Neural-network predictions for materials that may not exist (not simulated directly).

Crystal  Space group  Theory  Result
monoclinic Li2Sr2NpO5  C2/m  ML-r2SCAN shifted to the HSE06 gap  predicted onset above band gap 0.162 eV
monoclinic Ag3Mn2Cl8  C2/m  ML-r2SCAN+U+rVV10  lead of parallel spins over the best other order 0 meV per magnetic atom
hexagonal FrC4  P6/mmm  ML-r2SCAN+rVV10  volume 17.1 Å³/atom
Ta2CuMoPdO9  P-1  ML-r2SCAN+U  distance to the next valence band of its spin 0.095 eV